Machine-learning estimates for materials that may not exist (not simulated directly).

| compound | space group | functional | K0 [GPa] |
|---|---|---|---|
| ZrTaAg | Cmcm | ML-r2SCAN meta-GGA | 134 |
| SrYCuO2(BO3) | P4bm | ML-r2SCAN meta-GGA | 131 |
| La2CoO4 | I4/mmm | ML-r2SCAN+U | 153 |
| Bi2TeSe2 | R3m | ML-r2SCAN meta-GGA | 23.9 |
| PrIn4CuSn6Ru4 | Cmcm | ML-r2SCAN meta-GGA | 111 |
| Y3ZrFe3Ge5 | Pnma | ML-GGA-PBEsol | 122 |
| ZnGeC | P1 | ML-r2SCAN meta-GGA | 85 |
| Co2B (dicobalt boride) | Fddd | ML-r2SCAN meta-GGA | 271 |